Estimated by a model fitted to DFT

| crystal | system | functional | binding energy in the neutral charge state [eV] |
|---|---|---|---|
| silicon | P on Si's site next to interstitial Cr | ML-estimated HSE06 | 0.16 |